amorphous Zr70Si23Ni7 at 2.812 g/cm³ / ML-r²SCAN+rVV10 (remark: a learned potential made the glass) / average bond length 2.658 Å